Within ML-r2SCAN+rVV10, PdSnS4 [C2/m] is found to have a shear modulus G of 27 GPa.
Within an ML model of a learned potential, Al–La–Si–O glass (23.8 at.% Al, 13.9 at.% La, 2 at.% Si and 60.4 at.% O) is found to have a density of 4.3 g/cc.
Within ML-r2SCAN, Ni3B on top of ZnO(10-10) is found to have a specific interface energy γ_i of 1.7 J m⁻².
Within ML-r2SCAN, Hf2Ni9Cu [P4/mmm] is found to have an E_form of -0.3 eV atom⁻¹.